Machine-learning estimates, not calculations

monoclinic HfO2 (P21/c), Ba on Hf's site next to La on Hf's site by estimated HSE06 hybrid DFT -> binding energy of the complex (positive if bound) for Ba_Hf⁰ + La_Hf⁻ -> (Ba_Hf-La_Hf)⁻ 0.5 eV
4H-SiC, complex of a gallium dopant on a silicon site and a hydrogen dopant on a silicon site (Ga_Si–H_Si) by ML-HSE06 hybrid DFT (remark: shallow levels aren't counted) -> ε(3-/4-) − Ev 3.11 eV